All results below come from a machine-learned surrogate that estimates what the named method would give; none is a calculation or measurement. Some random noise has been added.

As for Pt(001) in contact with SiO2(101) (α-cristobalite structure) across an interface containing Al at 3/4 monolayer coverage (remark: this method failed a lab check: a work of adhesion's change between two substrates), the relaxed adhesion energy (work per area to split the interface, minimized over which surface keeps the impurity) with surrogate r2SCAN+rVV10 comes out at 0.7 J/m2.
Based on surrogate HSE06, the neutral-state binding energy for Fe on the Si sublattice and one Ta atom in an interstitial position side by side in SiGe, ordered as zinc blende (the real alloy is random) is estimated at 2.5 eV.
The segregation energy (minimum dopant energy over interface sites minus its energy within the semiconductor) that surrogate r2SCAN assigns to the Pt_i defect at the buried interface of Hf2Cu-covered Si(001) (remark: an idealized interface) is -3.46 eV.
Using surrogate HSE06, we find that the binding energy (energy released when two neutral defects form a neutral pair) for the first-neighbour pair formed by S on the O sublattice and Se at a site normally held by O in ZnO is about -0.57 eV.
The short answer is that the surrogate HSE06 binding energy (separated minus paired, all defects neutral) for the 1NN complex of one C atom in place of a host Se atom with an interstitial Mn atom in zinc-blende ZnSe is 4.0 eV.
Evaluating the binding energy (neutral pair relative to its separate neutral parts, positive if bound) for the nearest-neighbour configuration of Al at an interstitial site and an interstitial H atom in wurtzite AlN with surrogate HSE06 gives 0.8 eV.
Turning to an extra Ru atom between lattice sites added to a vacancy with three N on neighbouring lattice sites in germanium, the surrogate HSE06 trap binding energy (last interstitial only, all species neutral, positive if trapped) amounts to 1.8 eV.
At the surrogate r2SCAN level, the dopant segregation energy for the C_i defect at the buried interface of Pd (fcc)-covered Si(111) (remark: an idealized interface) is -1.20 eV.
The surrogate r2SCAN prediction for the interfacial work of separation of Al(111) on molybdenum disilicide-type MoSi2(101) with 1.1e15 atoms/cm² of N between them (remark: not checked against measurements) is 0.42 J/m2.
According to surrogate r2SCAN, the minimum segregation energy (interface minus semiconductor interior, at the most favourable site) for the Ga/Si(111) interface with an interstitial Li atom (remark: an idealized interface) equals about -0.8 eV.
In the case of an extra Ru atom between lattice sites at the interface that SiGe(110) forms with Ca5Ge3 (relaxed from COD 1525750) (remark: an idealized interface), the segregation energy (minimum dopant energy over interface sites minus its energy within the semiconductor) from surrogate r2SCAN is about -1.07 eV.
In this work, the neutral-pair binding energy (positive when the pair is more stable than its separate neutral parts) for Ca at a site normally held by Ge as a nearest neighbour of H at an interstitial site in germanium at the surrogate HSE06 level is 2.16 eV.
The short answer is that the surrogate HSE06 capture energy (drop in energy on adding one neutral interstitial to the neutral cluster) for an extra Cu atom between lattice sites attached to a single N4V defect in Ge (Fd-3m) is 1.6 eV.
With surrogate r2SCAN, the interfacial segregation energy (energy at the preferred interface site, taking the semiconductor interior as zero) for the Au_i defect at the boundary between Si(110) and a film of PtAl2 (relaxed from COD 9009032) (remark: an idealized interface) is about -2.4 eV.
Our surrogate r2SCAN+rVV10 estimate of the relaxed work of adhesion for Au(001)/W2B(101) (CuAl2 structure) with 1.1e15 atoms/cm² of Zr between film and substrate (remark: this method has passed no lab check, and failed one on pairs that react) is about 4.3 J/m².
Property: segregation energy per atom (most stable interface position minus a position inside the semiconductor); system: Sb occupying one Ge site at an interface site in the Na (bcc)/Ge(110) stack (remark: an idealized interface); surrogate r2SCAN value: -1.2 eV.
